Properties predicted by machine learning for known or invented materials (not calculations):

Task: estimate the ML-HSE06+SOC result for the junction between In<sub>0.625</sub>Ga<sub>0.375</sub>As<sub>0.625</sub>Sb<sub>0.375</sub> and Al<sub>0.3125</sub>Ga<sub>0.6875</sub>As<sub>0.9375</sub>Sb<sub>0.0625</sub>, strained to AlSb (001) (remark: this method failed a lab check).
Answer: electron barrier from the first layer into the second 0.2 eV

Task: estimate the ML-r2SCAN+rVV10 result for Al–Hf–O–N glass (23 at.% Al, 15.4 at.% Hf, 54.2 at.% O and 7.4 at.% N) (remark: a learned potential made the glass).
Answer: Young's modulus 160 GPa

Task: estimate the ML-r2SCAN+U result for a (100)-oriented monoclinic K<sub>2</sub>FeF<sub>5</sub> surface (space group C2/m) (from the bulk band edges).
Answer: ionization potential 6.4 eV

Q: What does ML-r2SCAN+rVV10 with HSE06 band edges give for N on Ag's site in SrAg2S2 (space group P21/m) (remark: further charges may be stable)?
A: The transition level above valence band (+1/0) is 0.6 eV.

Q: What does ML-r2SCAN and r2SCAN+rVV10 give for monoclinic Ge<sub>2</sub>Sb<sub>8</sub>Te<sub>12</sub>SeS (space group C2/m)?
A: The static dielectric constant is 165.

Q: What does ML-r2SCAN give for amorphous Si<sub>0.39</sub>Sc<sub>0.26</sub>Sr<sub>0.22</sub>La<sub>0.13</sub>O<sub>1.337</sub>N<sub>0.165</sub> (remark: a learned potential made the glass)?
A: The formation energy is -3.1 eV/atom.

Q: What does ML-r2SCAN give for trigonal NaPt<sub>2</sub>S<sub>3</sub> (space group P-3m1)?
A: The electronic permittivity is 9.

Q: What does an ML model of a learned potential give for amorphous 71.5SiO<sub>2</sub>-11.7Ta<sub>2</sub>O<sub>5</sub>-8.9MgO-7.8TiO<sub>2</sub> (mol%)?
A: The density is 3.4 g/cm³.